Task: estimate the ML-r2SCAN result for Ba2GaPd6Zn [No. 12].
Answer: ε2 at 1.5 eV excluding the intraband (Drude) term 18.2